A fitted model's guesses (not first-principles results):

Compound & Space group & System & Theory & Ionization potential [eV] \\
\hline
SrScMo3RhSe3S7 & Pmmn & (001) surface, from the bulk band edges & ML-r2SCAN & 3.04 \\